These calculated values have been blurred a little, so none is exact.

For a system consisting of a Sc-for-Si substitution complexed with a Sc-for-Si substitution in 4H-SiC (remark: at or just beyond a band edge in HSE06), the approximate r2SCAN (+1/0) level relative to the valence band maximum is -0.60 eV.
Approximate HSE06 predicts the (+2/+1) level relative to the valence band maximum for substitutional Sb complexed with substitutional Bi in diamond cubic Si to be about 0.74 eV.
For interstitial H next to interstitial H in HfO2 (Pca21), the (0/−2) level relative to the valence band maximum expected from approximate r2SCAN is about 3.3 eV.
The predicted (+2/0) level relative to the valence band maximum for a H interstitial defect complexed with a Ge-for-La substitution in hexagonal La₂O₃ (P-3m1) (remark: the host may rearrange around Ge_La–H_i(0)), using approximate r2SCAN, is 2.5 eV.
Approximate r2SCAN puts the (+2/+1) level relative to the valence band maximum for a N-site vacancy complexed with a S-for-N substitution in BN (F-43m) (remark: S_N–v_N can rearrange into a lower defect) at about 2.4 eV.
The approximate PBE0 data give the (−2/−3) level relative to the valence band maximum for C on O's site next to N on O's site in alpha-Al2O3 (R-3c) as 5.8 eV.
With the approximate HSE06 functional, the (0/−1) level relative to the valence band maximum for a Ga-for-Zr substitution in monoclinic ZrO₂ works out to about 0.46 eV.
The (−1/−2) level relative to the valence band maximum for a Ti-for-Al substitution complexed with a Be-for-Al substitution in wurtzite AlN (P6₃mc), according to approximate PBE0, is 6.19 eV.
In the case of a Si-for-Al substitution complexed with a Hf-for-Al substitution in alpha-Al₂O₃ (remark: Hf_Al–Si_Al(-4) can rearrange into a lower defect; some electrons of Hf_Al–Si_Al(-4) may be the host's own), the (−2/−4) level relative to the valence band maximum from approximate PBE0 is 8.1 eV.
